Estimated by a model fitted to DFT

* Im3̄m Nb(110)/C2/c CaAl₄O₇(110) interface: surrogate r2SCAN+rVV10 (remark: this method failed a lab check: work of separation) work of separation 2.1 J/m²
* Ba(110) on Ti-ended Ti3AlC2(0001) (312 MAX structure): surrogate r2SCAN+rVV10 (remark: this method has passed no lab check, and failed one on pairs that react) work of separation 1.7 J/m²
* P6₃mc GaN(112̄0)/C2/c BiO₂(100) interface: surrogate r2SCAN+rVV10 work of separation 1.2 J/m²
* Fd3̄m ZrMo₂(100)/R3̄c InF₃(101̄4) interface: surrogate r2SCAN+rVV10 (remark: this method failed a lab check: work of separation) work of separation 3.3 J/m²
* Fm3̄m Ag(100)/P2₁/c Ag₂SiS₃(001) interface: surrogate r2SCAN+rVV10 (remark: this method failed a lab check: work of separation) work of separation 0.9 J/m²
* Pm3̄m YAg(110)/Pm3̄m SrTl(110) interface: surrogate r2SCAN+rVV10 work of separation 1.5 J/m²
* VSi₂(0001)/Fe(110) interface: surrogate r2SCAN+rVV10 (remark: this method has passed no lab check, and failed one on pairs that react) work of separation 4.8 J/m²
* Fd3̄m Ge(110)/P3̄m1 CaZn₂As₂(101̄1) interface: surrogate r2SCAN+rVV10 work of separation 0.8 J/m²
* P6₃/mmc Zn(0001)/P6₃22 Ni₃N(101̄1) interface: surrogate r2SCAN+rVV10 work of separation 3.7 J/m²
* P4/mcc TaTe₄(100)/P4₂/mnm MoO₂(100) interface: surrogate r2SCAN+rVV10 work of separation 0.4 J/m²
* Im3̄m V(110)/P6₂22 NbSi₂(0001) interface: surrogate r2SCAN+rVV10 work of separation 5.3 J/m²
* P6/mmm VB2(10-12) on P42/mnm GeO2(100): surrogate r2SCAN+rVV10 (remark: this method failed a lab check: work of separation) work of separation 1.9 J/m²
* Pm3̄m LiTl(100)/F4̄3m InAs(110) interface: surrogate r2SCAN+rVV10 (remark: this method failed a lab check: work of separation) work of separation 1.1 J/m²
* I4₁md NbP(001)/Fm3̄m Pt(111) interface: surrogate r2SCAN+rVV10 work of separation 5.5 J/m²
* I4₁/amd Mo₂N(001)/P6₃/mmc VP(101̄0) interface: surrogate r2SCAN+rVV10 work of separation 3 J/m²
* Pca21 ZrO2(100) on Fm-3m Cs2ZrCl6(100): surrogate r2SCAN+rVV10 work of separation 0.3 J/m²
* Pm3̄m LiTl(110)/Fm3̄m MgS(100) interface: surrogate r2SCAN+rVV10 (remark: this method failed a lab check: work of separation) work of separation 0.5 J/m²
* Ti-terminated Ti₂AlC(0001)/Pd(001) interface: surrogate r2SCAN+rVV10 (remark: this method has passed no lab check, and failed one on pairs that react) work of separation 5.8 J/m²
* I4₁md NbP(001)/P6₃/mmc Zr(101̄0) interface: surrogate r2SCAN+rVV10 work of separation 4.5 J/m²
* C2/m Ni3Sn4(001) on Cmcm CaTi2O4(010): surrogate r2SCAN+rVV10 work of separation 1.6 J/m²
* Pm3̄m Pd₃Sn(111)/Pm3̄m FeNi₃(111) interface: surrogate r2SCAN+rVV10 work of separation 3.4 J/m²
* Cmcm Y₃Ge₄(001)/I4/mmm Pa(101) interface: surrogate r2SCAN+rVV10 work of separation 2.6 J/m²
* Im3̄m V(111)/C2/m As₂Te₃(001) interface: surrogate r2SCAN+rVV10 (remark: this method failed a lab check: work of separation) work of separation 3.9 J/m²
* Fd3̄m LaRu₂(111)/Pm3̄m LaCd(111) interface: surrogate r2SCAN+rVV10 work of separation 3 J/m²